Estimates for ideal, clean interfaces

compound  method  remark  work of separation [J/m²]
Imm2 Cu2SnTe3(010)/I4/mcm Mo5Si3(101) interface  ML-r2SCAN+rVV10  -  2.1
Fm-3m Pt(100)/Fm-3m K2SnCl6(100) interface  ML-r2SCAN+rVV10  this method failed a lab check: work of separation  0.5
P63mc KSnAs(10-10) on P4/nmm BiOI(001)  ML-r2SCAN+rVV10  -  0.4
I4/mcm W2B(001)/Fm-3m SrO(100) interface  ML-r2SCAN+rVV10  this method failed a lab check: work of separation  1.6
Cmce P(010) on F-43m GaN(110)  ML-r2SCAN+rVV10  -  0.9
Immm Na2PtO2(011)/I-42d CuAlS2(110) interface  ML-r2SCAN+rVV10  -  0.8
C2/m Sr2Ru3O10(100)/P213 RhSi(111) interface  ML-r2SCAN+rVV10  -  2.8
P63/mmc Ti3Al(0001)/P-3m1 HfS2(0001) interface  ML-r2SCAN+rVV10  this method failed a lab check: work of separation  1.8
P63/mmc Zr(0001)/Fm-3m Au(110) interface  ML-r2SCAN+rVV10  -  4
Cmcm YSi(010) on Pm-3m PbTiO3(110)  ML-r2SCAN+rVV10  this method failed a lab check: work of separation  2
Fm-3m Rh(111)/P63/mmc CuS(0001) interface  ML-r2SCAN+rVV10  -  2.4
R-3c Zr3O(11-23) on P4/mmm CuAu(101)  ML-r2SCAN+rVV10  -  3.4
P63/mmc V2GaC(0001)/P63/mcm Ti5Si3(10-10) interface  ML-r2SCAN+rVV10  -  4.9
R-3m Sb(0001) on Fm-3m CaF2(110)  ML-r2SCAN+rVV10  this method failed a lab check: work of separation  0.3
Pnnm InS(100)/Pm-3m ScF3(110) interface  ML-r2SCAN+rVV10  -  0.4
P4/nmm LaCuOSe(100) on Pm-3m ScF3(110)  ML-r2SCAN+rVV10  -  0.8
Fm-3m CaF2(110)/F-43m CuI(110) interface  ML-r2SCAN+rVV10  -  0.2
C2/m HgCdO2(100)/Fm-3m SrS(100) interface  ML-r2SCAN+rVV10  -  0.8
Pmn21 Ag3PS4(010)/P4/nmm AcOBr(001) interface  ML-r2SCAN+rVV10  -  0.2
R-3m RbDyO2(0001)/Pnma LaYO3(001) interface  ML-r2SCAN+rVV10  -  0.3
I41/amd Sn(100) on P6/mmm YB2(11-20)  ML-r2SCAN+rVV10  -  1.9
P-4m2 Ga2AsP(112) [zincblende (110)] on F-43m BeTe(110)  ML-r2SCAN+rVV10  -  1.5
Fm-3m TiN(100) on I4/m Ti4O5(001)  ML-r2SCAN+rVV10  -  1.6
I4/mcm Ta2B(001) on Pm-3m TiIr3(100)  ML-r2SCAN+rVV10  -  6.1